{"formula": "Cmcm NbB(001) on F-43m GaN(110)", "xc": "ML-r2SCAN+rVV10", "remark": "this method failed a lab check", "work of separation [J m-2]": 2.84}
{"formula": "crystalline Cu3Tc–a-Al2O3 interface, interfacial oxygen 4.5 nm⁻²", "xc": "ML-r²SCAN", "remark": "a learned potential made the glass; this method failed a lab check", "effective metal work function [eV]": 5.48}
{"formula": "monolayer TiS3 on a Ta2Se electrode", "xc": "ML-r2SCAN+rVV10", "unrelaxed W_sep [J m-2]": 0.44}
{"formula": "β-AlGa0.75In0.25O3/β-Al0.25In0.5Ga1.25O3 interface (substrate: β-Ga2O3(010))", "xc": "an ML model of a dielectric-dependent hybrid with spin–orbit coupling", "remark": "this method failed a lab check", "valence band discontinuity ΔE_v (positive if higher in β-AlIn0.25Ga0.75O3) [eV]": -0.22}
{"formula": "non-crystalline gallium lanthanum aluminum oxynitride (Ga0.5La0.32Al0.18ON0.333)", "xc": "an ML model of a learned potential", "ρ [g/cm^3]": 4.91}
{"formula": "C10H8O8Zn", "sg": "C2/c, #15", "case": "O vacancy defect (Vac_O)", "xc": "ML-DD-RSH-CAM", "remark": "further charges may be stable", "(0/+) charge transition level above the VBM [eV]": 2.30}
{"formula": "Ga2Ag2HfBa", "sg": "P-6m2, #187", "xc": "ML-r²SCAN", "estimated band gap [eV]": 0.00}
{"formula": "Zn3BeLiSr2P9 (20-21) surface", "sg": "P-6m2, #187", "xc": "ML-r²SCAN", "ionization potential (IP) [eV]": 3.99}
{"formula": "In0.75Ga0.25As0.4375P0.5625/GaSb0.25As0.75 interface (substrate: InP(001))", "xc": "ML-HSE06 with spin–orbit coupling", "remark": "this method failed a lab check", "valence band discontinuity ΔE_v (positive if higher in In0.75Ga0.25As0.4375P0.5625) [eV]": -0.51}
{"formula": "PbSb2O4 (110) surface", "sg": "P42/mbc, #135", "xc": "ML-r²SCAN", "ionization potential (IP) [eV]": 5.28}
{"formula": "SnV (111) surface", "sg": "Cmmm, #65", "xc": "ML-PBEsol", "surface energy [J m-2]": 1.34}
{"formula": "non-crystalline Zr0.76Si0.1Zn0.1In0.04O1.88", "xc": "ML-r2SCAN+rVV10", "remark": "a learned potential made the glass", "per-atom formation energy [eV/atom]": -3.39}